{"formula": "Al₄Ba₆Gd₂O₁₅", "sg": "No. 5", "xc": "ML-r²SCAN", "elastic constant (C44) [GPa]": 48}